A fitted model's guesses for known or invented materials

Compound; Symmetry; Theory; Interband imaginary permittivity ε″ at 3 eV
Ta2CoGe; #38; ML-r2SCAN; 17.2
Ca2Mg3Zn; #166; ML-r2SCAN; 4.06
Hf7Mg2Zn5In7Pd14; #146; ML-r2SCAN; 13.6
Te2BS3; #36; ML-r2SCAN; 6.73